Estimated by a model fitted to DFT

CuAu(101) (P4/mmm)/PrOBr(001) (P4/nmm); ML-predicted r²SCAN+rVV10 (remark: this method failed a lab check: work of separation); interfacial work of separation 0.4 J/m^2
LiZnP(110) (F-43m)/TiPtGe(110) (F-43m); ML-predicted r²SCAN+rVV10; interfacial work of separation 2.5 J/m^2
Ta2C(0001) (P-3m1)/FePt(101) (P4/mmm); ML-predicted r²SCAN+rVV10; interfacial work of separation 5.1 J/m^2
P63/mmc Re(10-11) on Ibam Ti6Ge5(110); ML-predicted r²SCAN+rVV10; interfacial work of separation 5 J/m^2
ScPd3(100) (Pm-3m)/TlSbTe2(0001) (R-3m); ML-predicted r²SCAN+rVV10 (remark: this method failed a lab check: work of separation); interfacial work of separation 0.9 J/m^2
AlB2(10-11) (P6/mmm)/CrO2(110) (P4_2/mnm); ML-predicted r²SCAN+rVV10; interfacial work of separation 2.8 J/m^2
Cu(100) (Fm-3m)/Ge2Sb2Te5(0001) (P-3m1); ML-predicted r²SCAN+rVV10 (remark: this method failed a lab check: work of separation); interfacial work of separation 1.2 J/m^2
TiAl(110) (P4/mmm)/BaCl2(001) (Pnma); ML-predicted r²SCAN+rVV10 (remark: this method failed a lab check: work of separation); interfacial work of separation 0.6 J/m^2
K(111) (Im-3m)/TiW(111) (Fd-3m) [bcc (111)]; ML-predicted r²SCAN+rVV10; interfacial work of separation 1.2 J/m^2
Pt2Si3(0001) (P6_3/mmc)/K2SnCl6(110) (Fm-3m); ML-predicted r²SCAN+rVV10 (remark: this method failed a lab check: work of separation); interfacial work of separation 0.5 J/m^2
Fm-3m TiN(100) on Fm-3m LaN(100); ML-predicted r²SCAN+rVV10 (remark: this method failed a lab check: work of separation); interfacial work of separation 1.2 J/m^2
Sr2TiO4(001)–NiAl(110) interface; ML-predicted r²SCAN+rVV10 (remark: this method failed a lab check: a work of adhesion's change between two substrates); interfacial work of separation 1 J/m^2
Sr3GaN3(10-11) (P6_3/m)/DyCl3(010) (Cmcm); ML-predicted r²SCAN+rVV10; interfacial work of separation 0.5 J/m^2
HfB12(100) (Fm-3m)/ZnP2(001) (P4_32_12); ML-predicted r²SCAN+rVV10 (remark: this method failed a lab check: work of separation); interfacial work of separation 2.5 J/m^2
Ag3AsS4(010) (Pmn2_1)/CaCd2P2(10-11) (P-3m1); ML-predicted r²SCAN+rVV10; interfacial work of separation 0.6 J/m^2
ZrRh3(100) (Pm-3m)/Y3Ge5(011) (Fdd2); ML-predicted r²SCAN+rVV10; interfacial work of separation 4.2 J/m^2